Estimated by a model fitted to DFT

ZnS (10-10) [P6<sub>3</sub>mc] [4H polytype]/Li<sub>3</sub>N (11-20) [P6/mmm] interface | ML-estimated r²SCAN+rVV10 | work of separation 1.54 J/m²
I4/mmm Sr3Ti2O7(001) on I41/a SrWO4(001) | ML-estimated r²SCAN+rVV10 | work of separation 0.79 J/m²